carbon (P6₃/mmc), dilute limit of As doping; ML-r2SCAN+rVV10; heat of solution from its element 6.08 eV